Within ML-DD-RSH-CAM, a Ti substitutional on Al in AlP (#216) (remark: further charges may be stable) is found to have a donor level (0/+1) above E_v of 0.98 eV.
A Si substitutional on Al in K8MnGa4Al3O20H4 (#1) was studied in ML-hybrid DFT (HSE06) (remark: further charges may be stable), where its donor level (0/+1) above E_v equals 2.18 eV.